Predictions of a model fitted to DFT for real and hypothetical materials

Cs1 S2 Tm1 in R-3m, Al replacing Cs, in the growth environment that most promotes this defect; ML-r2SCAN+rVV10 with HSE06 band edges (remark: further charges may be stable); energy of defect formation with the Fermi level at the gap centre 1.55 eV